Note: every value here is a machine-learned estimate of the named method's result; none was calculated or measured. Some random noise has been added.

The table lists the estimated HSE06 binding energy (neutral pair relative to its separate neutral parts, positive if bound) for an extra vanadium atom between lattice sites captured by an empty Ge lattice site in SiGe (F-43m) as 2.86 eV.
Estimated pair binding energy (neutral charge states, negative if unbound) for the Au_i defect paired with the Mo interstitial at nearest-neighbour distance in Ge (Fd-3m) (estimated HSE06): 1.2 eV.
Note that the estimated HSE06 sequential binding energy (energy with which the preformed neutral cluster holds one further neutral interstitial) for an interstitial N atom added to a vacancy whose nearest neighbours include two B in silicon is 3.27 eV.
Turning to the nearest-neighbour configuration of interstitial Nb and the Be_Ge substitutional defect in Ge, the estimated HSE06 neutral complex binding energy amounts to 2.1 eV.
[estimated HSE06] The binding energy (energy released when two neutral defects form a neutral pair) for Ta at a site normally held by Ge as a nearest neighbour of a single Ag interstitial in SiGe (F-43m) is 0.6 eV.
For the first-neighbour pair formed by the P-on-Ge substitution and substitutional Hf in germanium, the neutral complex binding energy expected from estimated HSE06 is about 1.6 eV.
